Neural-network predictions for possibly hypothetical materials:

According to ML-r2SCAN, the (112) surface of Tb2Ag6AsP3O16 (I4mm) has a surface energy of 0.65 J/m2.
At the ML-r2SCAN level, the (112) facet of tetragonal YHg₂CuS₄ (I4̄2m, #121) shows a surface energy of 0.36 J/m2.